{"compound": "monoclinic lithium yttrium oxide (Li5YO4)", "space_group": "P2/m", "method": "ML-r²SCAN+U", "B/G": 1.6}
{"compound": "Sr2Ga7Al", "space_group": "R32", "method": "ML-r²SCAN", "B/G": 1.8}
{"compound": "tetragonal intermetallic Nb3Al24Re2Tc16", "space_group": "I4/mmm", "method": "ML-r²SCAN", "B/G": 2.1}
{"compound": "Sc4SnGe8C", "space_group": "C2221", "method": "ML-r²SCAN", "B/G": 1.5}
{"compound": "orthorhombic intermetallic Rh5Zn", "space_group": "Cmmm", "method": "ML-r²SCAN", "B/G": 2.2}
{"compound": "monoclinic intermetallic Y4SnPd4Pb", "space_group": "C2/c", "method": "ML-r²SCAN", "B/G": 2.8}
{"compound": "tetragonal AcTi3ZnGe5Rh", "space_group": "P4/mmm", "method": "ML-r²SCAN", "B/G": 1.9}
{"compound": "tetragonal intermetallic Mg4AuIn2", "space_group": "I4/mmm", "method": "ML-r²SCAN", "B/G": 2.3}
{"compound": "tetragonal intermetallic HfZrRh", "space_group": "P4/mmm", "method": "ML-r²SCAN", "B/G": 2.5}
{"compound": "hexagonal magnesium niobium sulfide (MgNb4S8)", "space_group": "P63/mmc", "method": "ML-r²SCAN", "B/G": 1.5}
{"compound": "Ba4Sr3CaSc4Zn12", "space_group": "Cm", "method": "ML-r²SCAN", "B/G": 1.9}
{"compound": "tetragonal intermetallic Hf2TaMn3", "space_group": "P4/mmm", "method": "ML-r²SCAN", "B/G": 2.0}